Task: estimate the ML-r2SCAN+D4 result for TiB in I4mm.
Answer: G 185 GPa